{"formula": "film of Zn2SnO4(001) (Imma) [spinel (100)] on AlSb(100) (F-43m)", "xc": "ML-r²SCAN+rVV10", "interface dipole Δ [eV]": -0.8}
{"formula": "film of AlF3(01-12) (R-3c) on SnO2(100) (Pca21)", "xc": "ML-r²SCAN+rVV10", "interface dipole Δ [eV]": 1.9}
{"formula": "film of PrSF(001) (P4/nmm) on LaCuOSe(102) (P4/nmm)", "xc": "ML-r²SCAN+rVV10", "interface dipole Δ [eV]": 0.9}
{"formula": "film of Rb2O(100) (Fm-3m) on Si3N4(10-10) (P63/m)", "xc": "ML-r²SCAN+rVV10", "interface dipole Δ [eV]": -3.7}
{"formula": "film of Cu(100) (Fm-3m) on Cu2HgSiTe4(001) (I-42m)", "xc": "ML-r²SCAN+rVV10", "interface dipole Δ [eV]": 0.3}
{"formula": "Fm-3m TiC(100) on Fm-3m KH(110)", "xc": "ML-r²SCAN+rVV10", "interface dipole Δ [eV]": 2.8}
{"formula": "film of BaSe(100) (Fm-3m) on ScTaO4(110) (P2/c)", "xc": "ML-r²SCAN+rVV10", "interface dipole Δ [eV]": -0.7}
{"formula": "film of KMgF3(110) (Pm-3m) on WO3(001) (P4/nmm)", "xc": "ML-r²SCAN+rVV10", "interface dipole Δ [eV]": -0.1}
{"formula": "film of PdTe(10-10) (P63/mmc) on RbAu(110) (Pm-3m)", "xc": "ML-r²SCAN+rVV10", "interface dipole Δ [eV]": 1.9}
{"formula": "film of CaMg2Sb2(0001) (P-3m1) on GeO2(10-10) (P3121)", "xc": "ML-r²SCAN+rVV10", "interface dipole Δ [eV]": -2.2}
{"formula": "film of Sc2O3(110) (Ia-3) on TiPtGe(110) (F-43m)", "xc": "ML-r²SCAN+rVV10", "interface dipole Δ [eV]": -1.9}
{"formula": "film of LaSn3(111) (Pm-3m) on Si2N2O(110) (Cmc21)", "xc": "ML-r²SCAN+rVV10", "interface dipole Δ [eV]": -1.2}
{"formula": "film of TiAl(110) (P4/mmm) on InSb(110) (F-43m)", "xc": "ML-r²SCAN+rVV10", "interface dipole Δ [eV]": -0.1}
{"formula": "C2/m GaTe(20-1) on Im-3 IrP3(110)", "xc": "ML-r²SCAN+rVV10", "interface dipole Δ [eV]": -0.3}
{"formula": "film of Tm(0001) (P63/mmc) on LaRhO3(001) (Pnma)", "xc": "ML-r²SCAN+rVV10", "interface dipole Δ [eV]": -0.6}
{"formula": "film of BaF2(110) (Fm-3m) on RbBr(100) (Fm-3m)", "xc": "ML-r²SCAN+rVV10", "interface dipole Δ [eV]": -0.5}
{"formula": "I4/m Nb5Se4(110) on I4/mmm Ba2ZrO4(001)", "xc": "ML-r²SCAN+rVV10", "interface dipole Δ [eV]": 2.4}
{"formula": "film of Ti3AlC(100) (Pm-3m) on CdZnTe2(100) (P-4m2) [zincblende (110)]", "xc": "ML-r²SCAN+rVV10", "interface dipole Δ [eV]": 0.1}
{"formula": "film of MgCl2(0001) (P-3m1) on NaErS2(10-14) (R-3m)", "xc": "ML-r²SCAN+rVV10", "interface dipole Δ [eV]": -0.3}
{"formula": "film of YAlO3(100) (Pnma) on Na2Se(110) (Fm-3m), lattice match 2", "xc": "ML-r²SCAN+rVV10", "interface dipole Δ [eV]": 0.6}
{"formula": "film of SrWO4(001) (I41/a) on ZnO(10-10) (P63mc)", "xc": "ML-r²SCAN+rVV10", "interface dipole Δ [eV]": -0.3}
{"formula": "film of AuZn(100) (Pm-3m) on PbTiO3(100) (Pm-3m)", "xc": "ML-r²SCAN+rVV10", "interface dipole Δ [eV]": 0.5}
{"formula": "P63/mmc Ho(10-11) on Pmc21 ScAlN2(010) [wurtzite (10-10)]", "xc": "ML-r²SCAN+rVV10", "interface dipole Δ [eV]": 1.5}
{"formula": "film of CuScO2(10-10) (P63/mmc) on BiOF(001) (P4/nmm)", "xc": "ML-r²SCAN+rVV10", "interface dipole Δ [eV]": 0.8}